Machine-learning estimates, not calculations

estimated HSE run on monoclinic HfO2, interstitial hydrogen atom adjacent to an interstitial copper atom (remark: shallow levels aren't counted) finished: transition level (0/+2) above Ev = 3.64 eV
surrogate HSE run on alpha-quartz SiO2, interstitial sodium atom adjacent to phosphorus incorporated on the silicon sublattice (remark: shallow levels aren't counted) finished: transition level (-2/0) above Ev = 7.5 eV